A fitted model's guesses

ML-r2SCAN with HSE06 band edges run on Zr2Si on AlGaN2(000-1) (remark: this method failed a lab check) finished: electron barrier = 1.62 eV
ML-r2SCAN+rVV10 run on Fe(110)/monolayer GeS finished: unrelaxed work of separation = 3.27 J/m²
ML-DFT-r2SCAN run on Sc6MoO12 (R-3) finished: mean electron mass = 7.8 m_e
ML-DFT-PBEsol run on Nb2 Sb1 V1(011) (Ama2) finished: work function = 4.03 eV
ML-r2SCAN with HSE06's shift run on melt-quenched amorphous SiAlON (29.2 at.% Si, 13.7 at.% Al, 13.1 at.% O and 43.9 at.% N) (remark: a learned potential made the glass; this method failed a lab check) finished: estimated Tauc gap = 4.75 eV
ML-DFT-r2SCAN run on Gd2 O7 Si2 (C2/m) finished: shear modulus = 54 GPa
ML-r2SCAN+rVV10 with HSE06 band edges run on Pm-3m YMg(100)/Fm-3m PbS(100) (remark: this method failed a lab check) finished: electron barrier = 0.11 eV
ML-r2SCAN+rVV10 with HSE06 band edges run on P3121 Te(10-10) on P42/mnm MgF2(110) finished: valence offset (film less substrate) = 6.43 eV
ML-HSE06 on a learned potential's paths run on Ag1 Cd1 Ga1 Te3 (Cc), Cd vacancy diffusion, ion charge: 1, path: the easiest finished: migration barrier = 0.88 eV
ML-DFT-r2SCAN run on stack with a mixed oxide of germanium (75%) and boron (25%) between amorphous SiO2 and amorphous HfO2 (remark: a learned potential made the glass; this method failed a lab check; the HfO2 is largely crystalline) finished: threshold shift = -0.106 V
ML-r2SCAN+U run on Ga1 Mn2 O6 Tl1 (P21/c), calculated at 300 K finished: isotopically pure lattice thermal conductivity = 3.5 W/(m K)
ML-r2SCAN+U run on Mo1 O8 P2 Sr1 (P-1) finished: hole mass = 8.0 m_e
ML-r2SCAN+rVV10 run on PrInO3 (P63cm) finished: shear modulus = 58 GPa
ML-HSE06 + SOC run on Al0.25Ga0.75Sb/ZnSe0.25Te0.75 on a (110) InP substrate (remark: this method failed a lab check) finished: electron barrier from the first layer into the second = 0.27 eV
ML-DFT-r2SCAN run on ordered Ge0.125Si0.875N (P3m1) finished: shear modulus = 115 GPa
ML-r2SCAN+rVV10 run on B2 Cu1 F12 (P-1) (remark: without LO-TO splitting) finished: top optical phonon = 1194 cm-1
ML-DFT-r2SCAN run on O16 Si3 Ti3 Zn4(101) (P-1) finished: surface energy = 1.00 J/m2
an ML model of a dielectric-dependent hybrid + SOC run on Y0.5Bi0.5ScO3/Ba0.5Pb0.5TiO3 on a (001) SrTiO3 substrate (remark: this method failed a lab check) finished: electron barrier from the first layer into the second = -1.82 eV
ML-r2SCAN+rVV10 with HSE06 band edges run on Fm-3m LiI(110) on Cmcm Ta3N5(110) finished: valence offset (film less substrate) = 0.12 eV
ML-HSE06 + SOC run on In0.25Ga0.75As/In0.5Al0.5P on a (110) GaP0.4375Sb0.5625 substrate (remark: this method failed a lab check) finished: hole barrier from the first layer into the second = 0.67 eV
ML-r2SCAN with HSE06's shift run on melt-quenched amorphous HfSiON (29.9 at.% Hf, 6.6 at.% Si, 45.2 at.% O and 18.4 at.% N) (remark: a learned potential made the glass; this method failed a lab check) finished: estimated Tauc gap = 3.89 eV
ML-DFT-r2SCAN run on Al1 Sm1 Sn1 (I41md) (remark: 4f levels left out) finished: estimated band gap = 0.00 eV
ML-DFT-r2SCAN run on ReTi/amorphous HfSiO4 (remark: a learned potential made the glass; this method failed a lab check) finished: effective work function = 4.01 eV
ML-DFT-r2SCAN run on Hf4 Mg3 S4(01-14) (P-3m1) finished: surface energy = 0.91 J/m2